Task: estimate the ML-r²SCAN result for SnTiY4 (space group C2/c, No. 15).
Answer: density of states at the Fermi energy 0.698 per eV per atom

Task: estimate the ML-r²SCAN result for Mn2VPd (space group P4/mmm).
Answer: 633 nm reflectance 52.1 %

Task: estimate the ML-r²SCAN+rVV10 result for Hf2Y6NTe3 (space group C2/m, No. 12).
Answer: interband part of Im ε(ω) at a photon energy of 0.75 eV 24.2

Q: What does ML-r²SCAN+rVV10 give for HgPbO3 (space group R-3, No. 148)?
A: The frequency of the highest phonon mode is 558 1/cm.

Q: What does ML-r²SCAN give for MgZn2-type Ru2Y?
A: The elastic constant C13 is 144 GPa.

Q: What does ML-HSE give for BaLuCrO4 (space group I4mm)?
A: The reflectance R (hν < Eg) is 0.124.

Q: What does ML-PBEsol+U give for BiVTeO6 (space group P42nm, No. 102)?
A: The maximum longitudinal piezoelectric voltage coefficient g33* is 37 mV m/N.

Task: estimate the ML-r²SCAN+U result for Ta2Co4O9 (space group P-3c1, No. 165).
Answer: width of the widest forbidden frequency range between phonon bands 21 1/cm